Estimated by a model fitted to DFT

crystal, functional, remark, result
P63/mmc Mg(10-11) on Fd-3m YNi2(100), surrogate r2SCAN+rVV10, -, separation work 2.3 J/m²
tetragonal Hf₂Si(211) with a tetragonal Zr₂Si(211) overlayer, surrogate r2SCAN+rVV10, -, separation work 3.8 J/m²
cubic Nb₃Ge(100) with a hexagonal Ru(101̄1) overlayer, surrogate r2SCAN+rVV10, -, separation work 5.1 J/m²
hexagonal Ru₇B₃(0001) with a trigonal NiTe₂(0001) overlayer, surrogate r2SCAN+rVV10, -, separation work 2.9 J/m²
Fm-3m VH2(111) on Pm-3m TbHg(100), surrogate r2SCAN+rVV10, -, separation work 2.5 J/m²
bixbyite Lu₂O₃(100) with a cubic SrSe(100) overlayer, surrogate r2SCAN+rVV10, -, separation work 0.9 J/m²
P-31m Li2ZrF6(10-10) on P-3m1 BaMg2Bi2(10-11), surrogate r2SCAN+rVV10, -, separation work 0.4 J/m²
P6/mmm Li3N(10-10) on P21/m HfSe3(001), surrogate r2SCAN+rVV10, -, separation work 0.8 J/m²
β-BiF₃(100) with an orthorhombic Ag₂SiO₃(001) overlayer, surrogate r2SCAN+rVV10, -, separation work 1.1 J/m²
hexagonal BeO(112̄0) with a hexagonal Zr(0001) overlayer, surrogate r2SCAN+rVV10, this method failed a lab check: work of separation, separation work 1.2 J/m²
tetragonal Ta₂Ni(101) with a hexagonal Re(101̄0) overlayer, surrogate r2SCAN+rVV10, -, separation work 5.4 J/m²
P63/mmc Dy(10-10) on F-43m BeSe(100), surrogate r2SCAN+rVV10, this method failed a lab check: work of separation, separation work 2 J/m²
rhombohedral As(0001) with an orthorhombic Y₄C₅(110) overlayer, surrogate r2SCAN+rVV10, -, separation work 1.2 J/m²
Pmmn RuB2(001) on P6/mmm ThNi2(0001), surrogate r2SCAN+rVV10, -, separation work 4.8 J/m²
cubic ScPt₃(111) with a L12 TmIn₃(111) overlayer, surrogate r2SCAN+rVV10, -, separation work 3 J/m²
cubic Li₂Te(110) with a cubic LuMg(111) overlayer, surrogate r2SCAN+rVV10, this method failed a lab check: work of separation, separation work 0.9 J/m²
rhombohedral Sb₂TeSe₂(0001) with a cubic Cs₂PtCl₆(111) overlayer, surrogate r2SCAN+rVV10, -, separation work 0.2 J/m²
P6422 TaSi2(0001) on I4/mcm CsN3(110), surrogate r2SCAN+rVV10, this method failed a lab check: work of separation, separation work 0.2 J/m²
cubic Rb₂TeCl₆(100) with a monoclinic TaSb₂(201̄) overlayer, surrogate r2SCAN+rVV10, this method failed a lab check: work of separation, separation work 0.2 J/m²
cubic KBr(110) with a tetragonal NiF₂(110) overlayer, surrogate r2SCAN+rVV10, -, separation work 0.7 J/m²
I4/mcm Ni2B(101) on P63/mmc Be(0001), surrogate r2SCAN+rVV10, -, separation work 4.1 J/m²
orthorhombic PtGe(001) with a Cu3Au-type NbIr₃(100) overlayer, surrogate r2SCAN+rVV10, -, separation work 3.7 J/m²
monoclinic HgCdO₂(100) with a hexagonal NbSi₂(0001) overlayer, surrogate r2SCAN+rVV10, this method failed a lab check: work of separation, separation work 2.1 J/m²
Pm-3m SrTl(100) on C2/m As2Te3(001), surrogate r2SCAN+rVV10, this method failed a lab check: work of separation, separation work 1.7 J/m²
A15 Cr₃Si(100) with a tetragonal Ta₄N₅(100) overlayer, surrogate r2SCAN+rVV10, -, separation work 3.3 J/m²
zircon-type ZrSiO₄(110) with an orthorhombic VB(010) overlayer, surrogate r2SCAN+rVV10, this method failed a lab check: work of separation, separation work 2 J/m²
MgCu2-type ScNi₂(111) with an orthorhombic V₆Si₅(110) overlayer, surrogate r2SCAN+rVV10, -, separation work 4.2 J/m²
trigonal ThCu₂P₂(0001) with a tetragonal Ti₂N(110) overlayer, surrogate r2SCAN+rVV10, this method failed a lab check: work of separation, separation work 3.2 J/m²
hexagonal BaNiO₃(101̄0) with a B3 AlSb(110) overlayer, surrogate r2SCAN+rVV10, -, separation work 0.4 J/m²
Rh(001) in contact with C40-type TaSi₂(112̄1), surrogate r2SCAN+rVV10, "this method has passed no lab check, and failed one on pairs that react", ideal work of separation (W_sep) 5.2 J/m²
rhombohedral Sr₂NBr(101̄1) with a tetragonal PtS(110) overlayer, surrogate r2SCAN+rVV10, -, separation work 1.3 J/m²
orthorhombic KAs(001) with a B1 ThSe(100) overlayer, surrogate r2SCAN+rVV10, this method failed a lab check: work of separation, separation work 0.3 J/m²